Au<sub>16</sub>Ni<sub>6</sub>ZnMgO<sub>32</sub> [P-42m, #111] by an ML model of an optimally tuned hybrid with spin-orbit coupling -> predicted E<sub>gap</sub> 2.2 eV
Tl<sub>2</sub>LuK<sub>2</sub>CsF<sub>9</sub> [I4<sub>1</sub>22, #98] by ML-HSE06 hybrid DFT -> predicted E<sub>gap</sub> 1.2 eV
Cu<sub>2</sub>Mn<sub>2</sub>KAsSe<sub>2</sub> [P4mm, #99] by ML-HSEsol -> predicted E<sub>gap</sub> 1.2 eV
KNp(SO4)2 [P-1] by ML-HSE06 hybrid DFT -> predicted E<sub>gap</sub> 4.1 eV
HfGeS<sub>3</sub> [Pnma, #62] by ML-GW (G0W0@r2SCAN) -> predicted E<sub>gap</sub> 2.1 eV
NaMn4Co9Si6 [P4/nmm] by ML-HSE06 hybrid DFT -> predicted E<sub>gap</sub> 0.0 eV
H<sub>2</sub>YNpO<sub>6</sub> [R-3, #148] by ML-HSE06 hybrid DFT -> predicted E<sub>gap</sub> 3.2 eV
Gd7Y7CdSeO21 [Pnma] by ML-HSE06 hybrid DFT -> predicted E<sub>gap</sub> 3.7 eV
In<sub>15</sub>BeAs<sub>15</sub>S [Cm, #8] by ML-HSEsol -> predicted E<sub>gap</sub> 0.6 eV
PaSBr<sub>3</sub> [C2/m, #12] by ML-HSE06 hybrid DFT -> predicted E<sub>gap</sub> 2.6 eV
SnYSb<sub>4</sub>Te<sub>2</sub>Se<sub>2</sub> [Cm, #8] by ML-HSE06 hybrid DFT -> predicted E<sub>gap</sub> 0.0 eV
OsGaCa<sub>2</sub>O<sub>6</sub> [R-3, #148] by ML-HSE06 hybrid DFT -> predicted E<sub>gap</sub> 2.4 eV
Sn<sub>4</sub>AuK<sub>3</sub> [Pmmn, #59] by ML-HSE06 hybrid DFT -> predicted E<sub>gap</sub> 0.8 eV
SnTc<sub>2</sub>Gd<sub>2</sub>SrO<sub>10</sub> [P2<sub>1</sub>2<sub>1</sub>2<sub>1</sub>, #19] by ML-HSE06 hybrid DFT -> predicted E<sub>gap</sub> 3.0 eV
Mg<sub>3</sub>Te<sub>2</sub>S [Cc, #9] by an ML model of an optimally tuned hybrid with spin-orbit coupling -> predicted E<sub>gap</sub> 4.0 eV
Rh<sub>2</sub>Ba<sub>3</sub>O<sub>9</sub> [P6<sub>3</sub>/mmc, #194] by ML-HSE06 hybrid DFT -> predicted E<sub>gap</sub> 2.0 eV
CaTlI<sub>3</sub> [R3c, #161] by ML-DD-r2SCANH with spin-orbit coupling -> predicted E<sub>gap</sub> 4.8 eV
BPSe<sub>4</sub> [P-42c, #112] by ML-DD-RSH-CAM -> predicted E<sub>gap</sub> 2.5 eV
K4Ti7(AsF6)F42 [P1] by ML-HSE06 hybrid DFT -> predicted E<sub>gap</sub> 3.1 eV
Cu<sub>5</sub>O<sub>10</sub>Ta<sub>2</sub> [P-1, #2] by ML-HSEsol -> predicted E<sub>gap</sub> 3.4 eV
BaMg<sub>7</sub>Ge<sub>8</sub>Fe<sub>8</sub>O<sub>32</sub> [C2, #5] by ML-HSE06 hybrid DFT -> predicted E<sub>gap</sub> 2.3 eV
HfCuSr<sub>2</sub>S<sub>5</sub> [Cmc2<sub>1</sub>, #36] by ML-HSE06 hybrid DFT -> predicted E<sub>gap</sub> 0.0 eV
Ni<sub>2</sub>CaO<sub>4</sub> [I4<sub>1</sub>/amd, #141] by ML-GW (G0W0@HSE06) -> predicted E<sub>gap</sub> 2.2 eV
Rb2Ti2VPd4S4 [Cc] by ML-HSE06 hybrid DFT -> predicted E<sub>gap</sub> 0.1 eV